Predictions of a model fitted to DFT for known or invented materials (not calculations)

Crystal; Symmetry; Case; Method; Remark; Result
Al3AsP2; P31m; -; ML-HSE; -; ΔH_f -0.70 eV atom⁻¹
YGaO3–CaZrO3 heterointerface, (001) orientation, at the in-plane lattice constant of PrScO3; -; -; an ML model of a dielectric-dependent hybrid with spin–orbit coupling; this method failed a lab check; CBO (CaZrO3 − YGaO3) 0.21 eV
Rb7Na8Cd7SbTe16; I-4m2; (001) facet; ML-r²SCAN+rVV10; -; ionisation energy 2.69 eV
amorphous W55Ti45 oxide; -; -; ML-r²SCAN+rVV10; a learned potential made the glass; density 4.98 g/cm3
monoclinic NbTe2(20-1)/cubic GaP(110) junction, fit 2; -; -; ML-r²SCAN+rVV10; this method failed a lab check; work of separation (WoS) 0.28 J m⁻²
Li2Cu2SiNiO8; C2/m; -; ML-r²SCAN+U; -; bulk modulus 125 GPa
LuBe2B; R3; -; ML-r²SCAN+rVV10; -; G 115 GPa
Sr3S2O9; C2/c; interstitial H; ML-DD-RSH-CAM; further charges may be stable; (+/0) level relative to the valence band maximum 5.96 eV
MgSe–ZnTe heterointerface, (110) orientation, at the in-plane lattice constant of AlSb; -; -; ML-HSE06 with spin–orbit coupling; this method failed a lab check; VBO (MgSe − ZnTe) -1.68 eV
GaBi2Sb2Au; Fm-3m; -; ML-r²SCAN; -; room-temperature resistivity 28.3 micro-ohm cm
Rh2Cu3Zn8Al6; R-3m; -; ML-GGA-PBEsol; -; ΔH_f -0.32 eV atom⁻¹
NZP-type SrZr4(PO4)6; -; Mn substitutional on Zr; ML-HSE; further charges may be stable; (0/-) level relative to the valence band maximum 1.95 eV